The following values are all machine-learning estimates of the named functional's results, rather than calculations or measurements. Some random noise has been added.

Based on ML-r2SCAN, the relaxed film-substrate work of separation for an overlayer of Ag(111) on β-YF3-type YF3(111) with 3.4e14 atoms/cm² of Mg at the buried interface (remark: not checked against measurements) is estimated at about 0.94 J/m².
Property: pairwise binding energy; system: the nearest-neighbour pair of one Se atom in place of a host O atom and Fe at a site normally held by Sn in SnO2 (remark: all defects neutral); ML-HSE06 value: 1.64 eV.
Property: defect binding energy (pair and separate parts all uncharged, positive means bound); system: substitutional Se on the O site immediately neighbouring Hf at an interstitial site in α-quartz SiO2; ML-HSE06 value: about 0.0 eV.
System: one Sb atom in place of a host Ge atom located at the Ge(001)/C49-TiSi2 boundary (remark: an idealized interface); functional: ML-r2SCAN; bulk-to-interface transfer energy (dopant energy at the best interface site minus that in the semiconductor): about -1.3 eV.
The relaxed work of separation (cost per unit area of detaching the film, with the impurity on the more favourable face) obtained with ML-r2SCAN for an interface holding F at an areal density of 11.6 nm^-2 between In(101) and tetragonal zirconia-type HfO2(101) (remark: not checked against measurements) is about 1.1 J/m².
Checked the ML-HSE06 pair binding strength (energy by which the neutral pair lies below its separate neutral constituents) for Pd occupying one Si site adjacent to an interstitial B atom in SiGe (F-43m) and got about 3.0 eV.
With exchange and correlation described by ML-r2SCAN, the work of adhesion (energy per area to part the interface into relaxed surfaces, leaving the impurity where the energy is lower) for Rh(001)/MoN(10-11) (δ-MoN structure) with S at a coverage of 0.42 ML between film and substrate (remark: not checked against measurements) is 1.3 J/m2.
Next is a defect pair in germanium with P substituting for Ge next to the Pt interstitial, where ML-HSE06 puts the pair binding energy (energy of the isolated neutral defects minus that of the neutral pair) at 0.8 eV.
Note on the vacancy-centred SnSb2V cluster in silicon (remark: all defects neutral): total vacancy-dopant binding energy with ML-HSE06 is 3.9 eV.
ML-r2SCAN | interstitial Na at the interface of Cr3Ge on Ge(111) (remark: an idealized interface) | interface segregation energy (lowest-energy interface site minus semiconductor bulk site) | about -1.8 eV
